According to ML-r²SCAN, monoclinic Ba₈ZnSn₂ (space group C2/m) has a small-sphere absorption in water over the 400–700 nm range of 22.4 μm²/μm³. According to ML-r²SCAN, tetragonal LaCo₂BAs (space group I4mm) has a small-sphere absorption in water over the 400–700 nm range of 16.9 μm²/μm³.